Machine-learning estimates, not calculations

Formula  Functional  Remark  Result
H-phase Ti2AlN(0001) grown on CrB-type NiB(110)  surrogate r2SCAN+rVV10  -  interface separation energy 4.95 J m-2
Fm-3m BaF2(110) on Fm-3m K2O(110)  surrogate r2SCAN+rVV10  -  interface separation energy 1.09 J m-2
hexagonal Ti(0001) grown on trigonal Nd2O2S(0001)  surrogate r2SCAN+rVV10  this method failed a lab check: work of separation  interface separation energy 2.18 J m-2
hexagonal TiSe(10-10) grown on cubic perovskite RbCaF3(110)  surrogate r2SCAN+rVV10  this method failed a lab check: work of separation  interface separation energy 0.94 J m-2
P63/mmc Re(0001) on Fm-3m LaSe(100)  surrogate r2SCAN+rVV10  -  interface separation energy 2.07 J m-2
hexagonal FeSn(10-10) grown on trigonal SrZn2P2(0001)  surrogate r2SCAN+rVV10  this method failed a lab check: work of separation  interface separation energy 1.12 J m-2
tetragonal Y2BiO2(103) grown on hexagonal VP(10-10)  surrogate r2SCAN+rVV10  -  interface separation energy 1.06 J m-2
Pm-3m YPd3(100) on I-42m Cu2CdSnS4(001)  surrogate r2SCAN+rVV10  this method failed a lab check: work of separation  interface separation energy 2.01 J m-2
tetragonal NbAs(101) grown on cubic TiRu(110)  surrogate r2SCAN+rVV10  -  interface separation energy 3.63 J m-2
Cmcm YGe3(021) on Fm-3m SrO(100)  surrogate r2SCAN+rVV10  this method failed a lab check: work of separation  interface separation energy 0.74 J m-2
t-ZrO2(101) grown on trigonal Pr2O2Se(0001)  surrogate r2SCAN+rVV10  -  interface separation energy 1.55 J m-2
tetragonal Nb5Se4(110) grown on tetragonal MnGa(001)  surrogate r2SCAN+rVV10  -  interface separation energy 2.01 J m-2
I4/mcm Ta2B(101) on Fm-3m Pd(100)  surrogate r2SCAN+rVV10  -  interface separation energy 5.34 J m-2
α-Ti3AlC2(0001) grown on cubic ZrB12(111)  surrogate r2SCAN+rVV10  -  interface separation energy 8.31 J m-2
B2 TbZn(100) grown on trigonal SrZn2P2(0001)  surrogate r2SCAN+rVV10  this method failed a lab check: work of separation  interface separation energy 2.17 J m-2
L12 ScRh3(100) grown on cubic InAs(100)  surrogate r2SCAN+rVV10  this method failed a lab check: work of separation  interface separation energy 3.46 J m-2
orthorhombic CaAg(111) grown on cubic Th3P4(110)  surrogate r2SCAN+rVV10  this method failed a lab check: work of separation  interface separation energy 1.54 J m-2
I4/mcm W5Si3(100) on I41/amd Zr9S2(001)  surrogate r2SCAN+rVV10  -  interface separation energy 4.19 J m-2
hexagonal MgB2(10-11) grown on zinc-blende BN(111)B  surrogate r2SCAN+rVV10  this method failed a lab check: work of separation  interface separation energy 2.54 J m-2
Be(0001) on WO2(111)  surrogate r2SCAN+rVV10  this method has passed no lab check, and failed one on pairs that react  work of interfacial separation per unit area 1.68 J m-2
cubic Fe4N(111) grown on orthorhombic Cu3Ge(100)  surrogate r2SCAN+rVV10  -  interface separation energy 3.7 J m-2
A15 Cr3Si(110) grown on monoclinic MoO2(10-1)  surrogate r2SCAN+rVV10  -  interface separation energy 3.31 J m-2
trigonal HfS2(0001) grown on orthorhombic RuAs2(010)  surrogate r2SCAN+rVV10  -  interface separation energy 0.36 J m-2
I-42m V3S(110) on Pm-3m Ca3PN(100)  surrogate r2SCAN+rVV10  this method failed a lab check: work of separation  interface separation energy 1.81 J m-2